Crystal	Symmetry	Theory	ε_s
PuTl6Ru2F18	#99	ML-r2SCAN	14
TlBiSe2	#166	ML-r2SCAN and r2SCAN+rVV10	83
NaYP2O7	P1	ML-r2SCAN	7
Ge6H6C5N18	#15	ML-r2SCAN	5.8
Ca2PN3	#64	ML-r2SCAN	15
Al6Ge4O15	R3	ML-r2SCANh	8
Ba2SrSn2O7	#14	ML-HSE06	21
KIrP4O12	C2/c	ML-r2SCAN+U and HSE06	5.3
Li3Cu2NbO6	#12	ML-r2SCAN	34
Al4Sn4Se11	#44	ML-r2SCAN	24
MgFe2Mo3H2O10	#5	ML-r2SCAN	13
Fe2CuAgHg4S2O6	#129	ML-r2SCAN and PBEsol+U	23
Zn3GaB6PO12	P-1	ML-r2SCAN and r2SCAN+rVV10	8
Ca3YbMg2CN3	#164	ML-r2SCAN	25
Pb2(SO4)Cl2	#15	ML-r2SCAN	33
CaSiO3	#14	ML-r2SCAN	8
Na2SiS5	Pnma	ML-r2SCAN and r2SCAN+rVV10	7
Cr2SiSe4SO	#2	ML-r2SCAN+U and HSE06	10
LiYF4	#230	ML-r2SCAN	7
PbGe4O9	#4	ML-r2SCAN+U and HSE06	14
KGa(SO4)2	C2/c	ML-r2SCAN	6.5
NaBa3NbO6	#167	ML-r2SCAN	21
Li6Mg2Ta5Sb5O30	#1	ML-r2SCAN and HSE06	23
Sr3In2O6	#139	ML-r2SCAN	24